Estimates for ideal, clean interfaces

Within ML-predicted r2SCAN+rVV10, AgMg(110) on Al-ended V2AlC(0001) (211 MAX structure) (remark: this method has passed no lab check, and failed one on pairs that react) is found to have an interfacial cleavage energy of 2.38 J/m².
cubic Si (110) grown on monoclinic LaTaO$_{4}$ (001) was studied in ML-predicted r2SCAN+rVV10, where its work of separation (WoS) equals 1.41 J/m².
Within ML-predicted r2SCAN+rVV10, hexagonal Hf$_{5}$Al$_{3}$N (10$\bar{1}$1) grown on tetragonal Ta$_{2}$Si (101) is found to have a work of separation (WoS) of 4.15 J/m².
cubic AuZn (110) grown on trigonal CaCd$_{2}$As$_{2}$ (10$\bar{1}$1) was studied in ML-predicted r2SCAN+rVV10 (remark: this method failed a lab check: work of separation), where its work of separation (WoS) equals 1.08 J/m².
Within ML-predicted r2SCAN+rVV10, cubic RuAl (110) grown on tetragonal KInTe$_{2}$ (110) (remark: this method failed a lab check: work of separation) is found to have a work of separation (WoS) of 1.68 J/m².
hexagonal Nb$_{3}$S$_{4}$ (10$\bar{1}$0) grown on tetragonal SnO$_{2}$ (110) was studied in ML-predicted r2SCAN+rVV10 (remark: this method failed a lab check: work of separation), where its work of separation (WoS) equals 1.59 J/m².
Within ML-predicted r2SCAN+rVV10, orthorhombic YGe (010) grown on hexagonal Tc (0001) is found to have a work of separation (WoS) of 3.45 J/m².
Within ML-predicted r2SCAN+rVV10, AuCu3-type TmIn$_{3}$ (110) grown on α-SrTa$_{2}$O$_{6}$ (100) (remark: this method failed a lab check: work of separation) is found to have a work of separation (WoS) of 1.22 J/m².
hexagonal Sm (0001) grown on hexagonal MnTe (0001) was studied in ML-predicted r2SCAN+rVV10 (remark: this method failed a lab check: work of separation), where its work of separation (WoS) equals 1.38 J/m².
Within ML-predicted r2SCAN+rVV10, the Ir (001)/molybdite-structured MoO$_{3}$ (100) interface (remark: this method failed a lab check: a work of adhesion's change between two substrates) is found to have an interfacial cleavage energy of 1.18 J/m².
I-43d Cu15Si4(100) on I4/mmm In(110) was studied in ML-predicted r2SCAN+rVV10, where its work of separation (WoS) equals 1.91 J/m².
Within ML-predicted r2SCAN+rVV10, hexagonal LiPd (0001) grown on layered antiperovskite Na$_{4}$OI$_{2}$ (001) (remark: this method failed a lab check: work of separation) is found to have a work of separation (WoS) of 0.47 J/m².
tetragonal TmOI (001) grown on trigonal Pr$_{2}$O$_{3}$ (0001) was studied in ML-predicted r2SCAN+rVV10, where its work of separation (WoS) equals 0.72 J/m².
Within ML-predicted r2SCAN+rVV10, P63/mmc Hf(0001) on Pnma BaCO3(001) (remark: this method failed a lab check: work of separation) is found to have a work of separation (WoS) of 1.01 J/m².
Within ML-predicted r2SCAN+rVV10, fcc Cu (111) grown on cubic NaF (100) (remark: this method failed a lab check: work of separation) is found to have a work of separation (WoS) of 0.38 J/m².
P42/mnm RuO2(100) on Fm-3m Ir(100) was studied in ML-predicted r2SCAN+rVV10, where its work of separation (WoS) equals 2.82 J/m².